Neural-network predictions for real and hypothetical materials (not simulated directly)

Calculations on C17H14O3 (Cmc21) with ML-r²SCAN yield an electronic dielectric permittivity ε$_{el}$ (r2SCAN meta-GGA) of 2.94.
Calculations on a-Hf$_{0.74}$La$_{0.26}$O$_{0.84}$N$_{0.687}$ with ML-r²SCAN+rVV10 (remark: a learned potential made the glass) yield a formation energy per atom (E$_{form}$) of -2.80 eV/atom.
Calculations on LaRhZn(10$\bar{1}$1) (#189) with ML-r²SCAN yield a work function φ of 2.91 eV.
Calculations on W$_{50}$Al$_{19}$Bi$_{31}$ metallic glass with ML-r²SCAN with HSE06's shift (remark: a learned potential made the glass; this method failed a lab check) yield an estimated optical band gap (Tauc) of 1.95 eV.
With ML-r²SCAN, we obtain for N$_4$Si$_2$Zr (#144) an effective mass of a hole (m*$_h$) of 2.39 mₑ.
Calculations on HfO$_6$Pb$_2$(101) (#58) with ML-RPBE yield a hydrogen adsorption energy calculated with the RPBE functional of -1.75 eV.
Calculations on 1L SnO contacted by TiSe$_2$ with ML-r²SCAN+rVV10 with HSE06 band edges (remark: this method failed a lab check) yield an n-type SBH of 3.02 eV.
With ML-r²SCAN with HSE06's shift, we obtain for amorphous S35Ge19Se46 (remark: a learned potential made the glass; this method failed a lab check) an estimated optical band gap (Tauc) of 1.98 eV.
Calculations on O$_{13}$Sb$_2$Sn$_3$Zn$_2$(100) (#2) with ML-r²SCAN yield a surface energy of 1.20 J/m2.
With ML-r²SCAN, we obtain for Cl$_4$Cs$_6$Cu$_3$F$_8$ (#157) an electronic dielectric permittivity ε$_{el}$ (r2SCAN meta-GGA) of 2.64.
With ML-r²SCAN, we obtain for the Ag–Mo antisite pair in AgLa$_2$Mo$_{16}$ (#160) (charge: 0) a formation energy of a pair of neighbouring anti-site defects of 0.86 eV.
Calculations on the (22-1) surface of Ca3ZrMo2N6 (C2) with ML-r²SCAN yield a surface energy of 1.39 J/m2.